Output of a DFT surrogate for known or invented materials (not simulated directly)

We ran ML-r²SCAN on La₂Cu(SO₄)₂(ZrO₃)₂ [P1̄, No. 2] and found that its hole density-of-states effective mass is 12.2 mₑ.
When Dy₂At₂O₇ [C2/m, No. 12] is calculated with ML-r²SCAN, the hole density-of-states effective mass is 3.72 mₑ.
When KMgNb₂AlCo₃Sb₇ [Cc, No. 9] is calculated with ML-r²SCAN, the hole density-of-states effective mass is 3.23 mₑ.
We ran ML-r2SCAN+rVV10 on K₄Mg₂Se₅ [P1̄, No. 2] and found that its hole density-of-states effective mass is 5.4 mₑ.
When strontium tetrafluoroborate (Sr(BF₄)₂) [C2/m, No. 12] is calculated with ML-r²SCAN, the hole density-of-states effective mass is 14.9 mₑ.
When Hf₂Sb₂O₇ [Pnnm, No. 58] is calculated with ML-r2SCAN+rVV10, the hole density-of-states effective mass is 2.77 mₑ.
We ran ML-r²SCAN on NaTa₅O₁₃ [Pbcm, No. 57] and found that its hole density-of-states effective mass is 4.9 mₑ.
When Ge₄BaP₁₀ [R3m, No. 160] is calculated with ML-r²SCAN, the hole density-of-states effective mass is 1.13 mₑ.
We ran ML-r²SCAN on BaPdSc2O6 [P-1] and found that its hole density-of-states effective mass is 4.2 mₑ.
When Li₄CaNpIrO₇ [P4/nmm, No. 129] is calculated with ML-r2SCAN+rVV10, the hole density-of-states effective mass is 6.4 mₑ.
We ran ML-r2SCAN+U on NbV2O6 [P1] and found that its hole density-of-states effective mass is 8.1 mₑ.
We ran ML-r2SCAN+U on BiFeV(P2O7)2 [P1] and found that its hole density-of-states effective mass is 15.5 mₑ.
When Cd6Si2Ge4Sb9P3 [P-1] is calculated with ML-r²SCAN, the hole density-of-states effective mass is 0.51 mₑ.
When Sr₂CoNb₂O₈ [C2/c, No. 15] is calculated with ML-r2SCAN+U, the hole density-of-states effective mass is 6.7 mₑ.
We ran ML-r2SCAN+rVV10 on Mg₅MnSb₄ [P3m1, No. 156] and found that its hole density-of-states effective mass is 1.21 mₑ.
When SH₅FO₄PSc [P2₁2₁2₁, No. 19] is calculated with ML-r2SCAN+rVV10, the hole density-of-states effective mass is 6.7 mₑ.